Within an ML model of the study of adsorption in HSE06 (starting from r2SCAN+rVV10's structures), a RhPd5(113) slab (#123) is found to have a HSE06 adsorption energy of S of -1.99 eV.